Estimates from a network trained on simulations for known or invented materials (not simulated directly):

Q: What does ML-r2SCAN+U give for Ti5SnO8 (space group Pmc2_1)?
A: The mean electron mass is 3.4 electron masses.

Q: What does ML-r2SCAN, without spin-orbit coupling, over all directions give for Ra2Zn3CdRe4O20 (space group P2_1/c)?
A: The mean electron mass is 6.4 electron masses.

Q: What does ML-DFT (r2SCAN) give for Dy2OS2 (space group Pnma)?
A: The mean electron mass is 0.73 electron masses.

Task: estimate the ML-HSE06 with spin-orbit coupling where it matters result for CaAl2O4 (space group Pna2_1).
Answer: mean electron mass 0.44 electron masses

Task: estimate the ML-DFT (r2SCAN) result for Mg2SnGe(SO4)6 (space group R3).
Answer: mean electron mass 0.93 electron masses

Task: estimate the ML-DFT (r2SCAN) result for Mg2CrSb4Br2O9 (space group Cmcm).
Answer: mean electron mass 0.81 electron masses

Task: estimate the ML-DFT (r2SCAN) result for Mg2Zn3SnF14 (space group Pnma).
Answer: mean electron mass 0.60 electron masses

Q: What does ML-r2SCAN+rVV10 give for EuBaI4 (space group P2/m)?
A: The mean electron mass is 0.68 electron masses.

Task: estimate the ML-r2SCAN+rVV10 result for Ca3P2 (space group I-42d).
Answer: mean electron mass 0.99 electron masses

Task: estimate the ML-r2SCAN+rVV10 result for HgPaF7 (space group Cm).
Answer: mean electron mass 5.0 electron masses

Q: What does ML-r2SCAN+rVV10 give for Rb2ZrAs2 (space group P4_2/mcm)?
A: The mean electron mass is 0.81 electron masses.

Q: What does ML-r2SCAN+rVV10 give for CsKPdS2 (space group Imm2)?
A: The mean electron mass is 1.01 electron masses.

Q: What does ML-r2SCAN+U give for Be2ScTaO6 (space group C2/m)?
A: The mean electron mass is 1.31 electron masses.

Task: estimate the ML-r2SCAN+U result for UMn6Fe3Mo2O18 (space group P-1).
Answer: mean electron mass 6.3 electron masses

Q: What does ML-r2SCAN+rVV10 give for C16H16Zr2O (space group P-1)?
A: The mean electron mass is 8.7 electron masses.

Task: estimate the ML-DFT (r2SCAN) result for LaGdIrO6 (space group Cc).
Answer: mean electron mass 3.7 electron masses

Q: What does ML-r2SCAN+U give for CaNb2O6 (space group Pbam)?
A: The mean electron mass is 1.25 electron masses.

Task: estimate the ML-r2SCAN+rVV10 result for Te2BrCl (space group C2/m).
Answer: mean electron mass 0.30 electron masses

Task: estimate the ML-DFT (r2SCAN) result for K7Cu3O8 (space group P-1).
Answer: mean electron mass 7.5 electron masses

Task: estimate the ML-r2SCAN+U result for Li3Cr2TiO6 (space group P-1).
Answer: mean electron mass 3.0 electron masses

Task: estimate the ML-DFT (r2SCAN) result for Sr6Zr3U2O18 (space group I4/m).
Answer: mean electron mass 32 electron masses

Task: estimate the ML-r2SCAN+rVV10 result for C18H15IF3NO (space group P1).
Answer: mean electron mass 6.9 electron masses

Q: What does ML-DFT (r2SCAN) give for Rb5Li5InBiS8 (space group P21/m)?
A: The mean electron mass is 1.11 electron masses.

Q: What does ML-r2SCAN+rVV10 give for KBaBr2F (space group P2_1/m)?
A: The mean electron mass is 0.49 electron masses.